# Surrogate-model predictions

When Ca9Ga3Ni3Sn10 (Immm) is calculated with ML-DFT (r2SCAN), the width of hyperbolic range is 0.00 eV.
We ran ML-DFT (r2SCAN) on ordered Ga1.5In0.5Rh (P-3m1) and found that its width of hyperbolic range is 0.00 eV.
When Ba6Mg19In4 (C2/m) is calculated with ML-DFT (r2SCAN), the width of hyperbolic range is 0.00 eV.
When Ac2AgBi4 (P-4m2) is calculated with ML-r²SCAN+rVV10, the width of hyperbolic range is 0.11 eV.
We ran ML-DFT (r2SCAN) on PdPtGe (R-3m) and found that its width of hyperbolic range is 0.00 eV.
We ran ML-DFT (r2SCAN) on Mg2PdZn6 (I-4m2) and found that its width of hyperbolic range is 0.00 eV.
When ZrMnBi4 (I422) is calculated with ML-r²SCAN+rVV10, the width of hyperbolic range is 0.00 eV.
When NbCaB (P-62m) is calculated with ML-DFT (r2SCAN), the width of hyperbolic range is 0.00 eV.
We ran ML-DFT (r2SCAN) on Sr2AuIn7 (P-4m2) and found that its width of hyperbolic range is 0.00 eV.
We ran ML-DFT (r2SCAN) on ScZr2Ge (P4mm) and found that its width of hyperbolic range is 0.00 eV.
We ran ML-DFT (r2SCAN) on PaCr4C4 (I4/m) and found that its width of hyperbolic range is 0.00 eV.
When Sr2PdPtSi (P4/nmm) is calculated with ML-DFT (r2SCAN), the width of hyperbolic range is 0.02 eV.
We ran ML-DFT (r2SCAN) on Mn3Al2Co8Rh3 (Pmmm) and found that its width of hyperbolic range is 0.00 eV.
When Nb2Te2Se (P21/m) is calculated with ML-r²SCAN+rVV10, the width of hyperbolic range is 0.00 eV.
We ran ML-DFT (r2SCAN) on PrCuSc (P63/mmc) and found that its width of hyperbolic range is 0.00 eV.
When Sc5ZrPt6 (Immm) is calculated with ML-DFT (r2SCAN), the width of hyperbolic range is 0.00 eV.